## Ca2ScO3 [Immm]
ML-r²SCAN results
elastic modulus c12: 65 GPa

## CsLaCe2N4 [Cmcm]
ML-r²SCAN results
electronic band gap at the r2SCAN level without SOC: 1.24 eV

## La3YAu12 [P21/m]
ML-r²SCAN results
Fermi velocity vF (rms): 5.38 ×10⁵ m/s

## FeCo3(AsO4)4 [Pm]
ML-r2SCAN+U shifted to the HSE06 gap results
double refraction at long wavelengths: 0.101